* Ag₄HgGe₂S₇ (Cc), Sb substitutional on Ge: ML-HSE06 (remark: further charges may be stable) (0/+) CTL above the VBM 1.09 eV